Read every value below as a machine-learned estimate of what the stated method would give, not as a calculation or measurement. Some random noise has been added.

In ML-predicted HSE06, the binding energy (drop in energy from two distant neutral defects to one neutral pair) associated with a single Cr atom replacing Si and one Al atom in an interstitial position in adjacent positions in the Si (Fd-3m) lattice is about 3.60 eV.
This section concerns a vacancy with one S and two Ga on neighbouring lattice sites in germanium, whose total complex binding energy (summed formation energies of the neutral constituents minus that of the neutral cluster) in ML-predicted HSE06 is 4.2 eV.
For Si with Au substituting for Si sitting right next to an interstitial Au atom, the binding energy (neutral pair relative to its separate neutral parts, positive if bound) at the ML-predicted HSE06 level of theory is about 1.3 eV.
We consider Sb(0001) bonded to LaOBr(001) (matlockite structure) with 1.56 ML of Mg in between (remark: this method failed a lab check: a work of adhesion's change between two substrates), for which the ML-predicted r2SCAN+rVV10 relaxed film-substrate work of separation is 0.2 J/m².
Checked the ML-predicted HSE06 pair binding energy (neutral charge states, negative if unbound) for an extra Fe atom between lattice sites paired with the Ti-on-Si substitution at nearest-neighbour distance in 4H-SiC and got 1.1 eV.
Applied to the V3Rh (relaxed from COD 1538188)/SiGe(001) heterointerface hosting interstitial Au (remark: an idealized interface), ML-predicted r2SCAN gives the segregation energy (minimum dopant energy over interface sites minus its energy within the semiconductor) as about -3.11 eV.
